{"formula": "LaPd5 on Si(111)", "xc": "ML-r²SCAN", "areal energy density of the interface [J/m²]": -1.2}
{"formula": "InGaP₂(110) contacted by Cd", "xc": "ML-r²SCAN", "areal energy density of the interface [J/m²]": 0.5}
{"formula": "NbPtSi on AlP(001)", "xc": "ML-r²SCAN", "areal energy density of the interface [J/m²]": 1.3}
{"formula": "InAlAs₂(001) contacted by PtBi₂", "xc": "ML-r²SCAN", "areal energy density of the interface [J/m²]": 0.8}
{"formula": "Cd₂SeTe(110) contacted by NbRh₃", "xc": "ML-r²SCAN", "areal energy density of the interface [J/m²]": 1.1}
{"formula": "InAlAs₂(110) contacted by PdGa", "xc": "ML-r²SCAN", "areal energy density of the interface [J/m²]": 0.8}
{"formula": "6H-SiC(0001) contacted by Ni₂Ge", "xc": "ML-r²SCAN", "areal energy density of the interface [J/m²]": 1.5}
{"formula": "ScPt3 on CdS(0001)", "xc": "ML-r²SCAN", "areal energy density of the interface [J/m²]": 0.5}
{"formula": "ZnO(0001̄) contacted by Hf₅Sn₃", "xc": "ML-r²SCAN", "areal energy density of the interface [J/m²]": -3.2}
{"formula": "4H-SiC(0001̄) contacted by S", "xc": "ML-r²SCAN", "areal energy density of the interface [J/m²]": 1.1}
{"formula": "AlN(0001) contacted by Ta₃B₄", "xc": "ML-r²SCAN", "areal energy density of the interface [J/m²]": 2.7}
{"formula": "ZrOs2 on O-terminated diamond(111)", "xc": "ML-r²SCAN", "areal energy density of the interface [J/m²]": -3.9}
{"formula": "c-BN(001) contacted by Ir", "xc": "ML-r²SCAN", "areal energy density of the interface [J/m²]": 4.6}
{"formula": "GaN(0001̄) contacted by MnB", "xc": "ML-r²SCAN", "areal energy density of the interface [J/m²]": 3.1}
{"formula": "Ge(100) contacted by OsO₂", "xc": "ML-r²SCAN", "areal energy density of the interface [J/m²]": -1.1}
{"formula": "ScH2 on AlN(0001)", "xc": "ML-r²SCAN", "areal energy density of the interface [J/m²]": 1.6}
{"formula": "Cd₂SeTe(001) contacted by WIr", "xc": "ML-r²SCAN", "areal energy density of the interface [J/m²]": 1.5}
{"formula": "GaN(0001̄) contacted by ScRh₃", "xc": "ML-r²SCAN", "areal energy density of the interface [J/m²]": 0.8}
{"formula": "α-Ga₂O₃(112̄0) contacted by HfOs", "xc": "ML-r²SCAN", "areal energy density of the interface [J/m²]": -2.4}
{"formula": "Pt3Pb on O-terminated diamond(111)", "xc": "ML-r²SCAN", "areal energy density of the interface [J/m²]": -1.1}
{"formula": "TiN on Ge(111)", "xc": "ML-r²SCAN", "areal energy density of the interface [J/m²]": 1.8}
{"formula": "ZnS(001) contacted by La₄Rh₃", "xc": "ML-r²SCAN", "areal energy density of the interface [J/m²]": -1.9}
{"formula": "Si(111) contacted by ScZn, with Ti segregation", "xc": "ML-r²SCAN", "areal energy density of the interface [J/m²]": -0.2}
{"formula": "GaAs(100) contacted by WIr₃", "xc": "ML-r²SCAN", "areal energy density of the interface [J/m²]": 1.4}
{"formula": "CdS(101̄0) contacted by Zr₅Si₃", "xc": "ML-r²SCAN", "areal energy density of the interface [J/m²]": -0.5}
{"formula": "InAs(110) contacted by Ni₃Si", "xc": "ML-r²SCAN", "areal energy density of the interface [J/m²]": 1.3}
{"formula": "Mg2Au on β-Ga2O3(100)", "xc": "ML-r²SCAN", "areal energy density of the interface [J/m²]": -3.1}
{"formula": "ZnS(001) contacted by ScGe", "xc": "ML-r²SCAN", "areal energy density of the interface [J/m²]": -1.0}
{"formula": "Rh on 3C-SiC(110)", "xc": "ML-r²SCAN", "areal energy density of the interface [J/m²]": 0.7}
{"formula": "Cd₂SeTe(110) contacted by Co₂Si", "xc": "ML-r²SCAN", "areal energy density of the interface [J/m²]": 1.6}
{"formula": "NiSb on AlAs(110)", "xc": "ML-r²SCAN", "areal energy density of the interface [J/m²]": 1.0}
{"formula": "AlSb(001) contacted by TiIr₃", "xc": "ML-r²SCAN", "areal energy density of the interface [J/m²]": 0.6}